Compound	Space group	System	Method	Remark	Result
a-SiO₂/a-HfO₂ (oxide layer: 75% Cs + 25% Ti)	-	-	ML-DFT (r2SCAN)	a learned potential made the glass; this method failed a lab check; the HfO2 is largely crystalline	threshold-voltage change (ΔV_TH) -1.72 V
ReBrCl₃	#61	-	ML-hybrid DFT (HSE06)	-	predicted bandgap energy 2.3 eV
C54-structured TiSi₂(010) covered by Pd(001)	-	-	ML-r²SCAN+rVV10	this method failed a lab check	ideal work of separation (W_sep) 4.5 J m⁻²
Hf₀.₇₁Lu₀.₂₉O₁.₃₉₆N₀.₃₀₆ glass	-	-	ML-r²SCAN+rVV10	a learned potential made the glass	ΔE_f -3.4 eV atom⁻¹
Zr	#194	isolated Ba impurity	ML-DFT (r2SCAN)	-	enthalpy of solution from the pure element 2.4 eV
Ag₁₅Cu₈CdP₈O₃₂	#1	-	ML-DFT (r2SCAN)	-	formation energy from the elements -1.3 eV atom⁻¹
CoCO3	R-3c	-	ML-r²SCAN+U and HSE06	-	low-frequency dielectric constant 8
GaLa₃Si₂	#62	-	ML-DFT (r2SCAN)	-	plasma frequency 1.5 eV